Every entry in this file is a machine-learned estimate of what the listed functional would return, not a calculated or measured result. Some random noise has been added.

In this work, the complex binding energy for neutral pair from neutral constituents (positive means attraction) for Nb on Ga's site next to interstitial vanadium in zinc-blende GaSb (F-43m) at the ML-estimated DFT-HSE06 level is 1.9 eV.
The ML-estimated DFT-HSE06 E_bind (neutral pair from neutral constituents, positive if bound) for a vacancy–ruthenium defect pair (V_Be–Ruᵢ) in bromellite (beryllium oxide) is 10.9 eV.
If you need the interface segregation energy for a substitutional beryllium atom at the interface of SiGe(001) with an overlayer of Ir2Si (Co2Si type) (remark: an idealized interface), ML-estimated DFT-r2SCAN gives about -1.60 eV.
For reference, the ML-estimated DFT-HSE06 pairing energy (isolated defects minus complex) for neutral pair from neutral constituents for the Na-Cu pair (Na_Si–Cu_i) in diamond cubic Si (Fd-3m) is 2.40 eV.
The ML-estimated DFT-HSE06 data give the binding energy (positive if they attract) (between neutral defects) for the Na-vacancy pair (Na$_{\mathrm{i}}$–Va$_{\mathrm{Zr}}$) in HfZrO$_4$ (#7, atomically ordered alloy) as about 7.44 eV.
The short answer is that the ML-estimated DFT-r2SCAN relaxed film-substrate work of separation for Re(0001) on WO3(010) (monoclinic tungsten trioxide structure) with 9.0 atoms/nm² of aluminum between them (remark: not checked against measurements) is 1.7 J m-2.
For the work of adhesion (energy per area to part the interface into relaxed surfaces, leaving the impurity where the energy is lower) of HfO2(101) (tetragonal zirconia structure) covered first with nitrogen at an areal density of 6.7 nm^-2 and then with Al(111) (remark: not checked against measurements), ML-estimated DFT-r2SCAN yields 1.75 J m-2.
Next is the palladium interstitial at the interface of ScPd on Ge(001) (remark: an idealized interface), where ML-estimated DFT-r2SCAN puts the segregation energy at about -2.18 eV.
The predicted work of separation after relaxation for Co(0001) on ZrO2(101) (tetragonal zirconia structure) with oxygen at a coverage of 0.22 ML trapped beneath the film (remark: this method failed a lab check: a work of adhesion's change between two substrates), using ML-estimated r²SCAN+rVV10, is about 1.19 J m-2.
